Values estimated by a neural network for possibly hypothetical materials (not first-principles results):

Ca3Ce2ZrP6 in C2/m, #12; ML-r2SCAN+rVV10; mh*: 1.04 m_0
Ti20C2S5N3 in P2/m, #10; ML-r2SCAN; formation enthalpy: -1.16 eV/atom
TaZn4Ga2W3Au14 in P2/m, #10; ML-r2SCAN; estimated band gap: 0.00 eV
film of La (111) on TiSi2 (010) (C54 structure); ML-r2SCAN+rVV10 (remark: this method failed a lab check); interface separation energy: 2.80 J/m²
LaFeSi2 in Cmcm, #63, iron–silicon anti-site defect pair, charge: 0; ML-r2SCAN; total energy change on exchanging the positions of two nearby atoms: 1.36 eV
film of Au (001) on GeO2 (0001) (quartz structure); ML-r2SCAN+rVV10 with HSE06 band edges; barrier height ΦBn: 0.61 eV
Fm-3m NaCl(110) on Pna21 CdP2(100); ML-r2SCAN+rVV10 (remark: this method failed a lab check); work of separation per unit area: 0.45 J/m²
SrZrN in P4/nmm; ML-HSE06; estimated band gap: 0.00 eV
Zr4CuGa in I422; ML-r2SCAN; G: 32.0 GPa
ThIn4 in I4/mmm, #139; ML-r2SCAN; estimated band gap: 0.00 eV
PtGe2S6 in P3121, #152, temperature: 300; ML-r2SCAN; directionally averaged lattice thermal conductivity κl at 300 K for a monoisotopic composition (Peierls–Boltzmann equation, r2SCAN): 12.2 W/(m·K)
Mg3Al2Cd4HgAs8 in I-4, #82; ML-r2SCANh (remark: without LO-TO splitting); highest-frequency Γ mode without LO–TO splitting: 338 cm^-1